# Estimates from a network trained on simulations for possibly hypothetical materials (not calculations)

ML-r²SCAN run on Ge3Ni2PtSc3 (space group P-62m, hexagonal) finished: volume-normalized absorption cross section of a small nanosphere in water (400–700 nm) = 12.0 μm²/μm³
ML-r²SCAN run on Co4SnU (space group F-43m, cubic) finished: volume-normalized absorption cross section of a small nanosphere in water (400–700 nm) = 10.6 μm²/μm³